# Neural-network predictions for real and hypothetical materials

Q: What does ML-r2SCAN with HSE06 band edges give for Mo on Nb's site in BaNb2O6 in Pbam (in the growth that favours it most) (remark: further charges may be stable)?
A: The defect formation energy of the 0 charge state for E_F at the valence band edge is -0.09 eV.

Task: estimate the ML-r2SCAN+rVV10 with HSE06 band edges result for Sc on S's site in Sc2S3 in P-3m1 (in the growth that favours it most) (remark: further charges may be stable).
Answer: defect formation energy of the 0 charge state for E_F at the valence band edge 3.51 eV

Q: What does ML-r2SCAN+rVV10 with HSE06 band edges give for a Cl_{S} center in GeAsS in Pnna (in the growth environment that most promotes this defect) (remark: further charges may be stable)?
A: The defect formation energy of the 0 charge state for E_F at the valence band edge is 1.47 eV.

Q: What does ML-r2SCAN+rVV10 with HSE06 band edges give for a vanadium atom occupying a Mg lattice site in MgCd7Te8 in F-43m (in the growth environment that most promotes this defect) (remark: further charges may be stable)?
A: The defect formation energy of the 0 charge state for E_F at the valence band edge is 1.13 eV.

Task: estimate the ML-r2SCAN+rVV10 with HSE06 band edges result for a Ni_{Cd} center in Cu2CdGeTe2Se2 in C2 (in the growth environment that most promotes this defect) (remark: further charges may be stable).
Answer: defect formation energy of the 0 charge state for E_F at the valence band edge 0.62 eV

Task: estimate the ML-r2SCAN with HSE06 band edges result for a Ni_{Ge} center in sodium orthogermanate (Na4GeO4) in P-1 (in the growth environment that most promotes this defect) (remark: further charges may be stable).
Answer: defect formation energy of the 0 charge state for E_F at the valence band edge 0.41 eV

Q: What does ML-r2SCAN with HSE06 band edges give for a V_{Al} center in aluminium trifluoride (AlF3) in R-3c (in the growth environment that most promotes this defect) (remark: further charges may be stable)?
A: The defect formation energy of the 0 charge state for E_F at the valence band edge is 6.85 eV.

Q: What does ML-r2SCAN with HSE06 band edges give for an Al_{Sc} center in Sc3Al7GaN11 in Cc (in the growth environment that most promotes this defect) (remark: further charges may be stable)?
A: The defect formation energy of the 0 charge state for E_F at the valence band edge is -0.09 eV.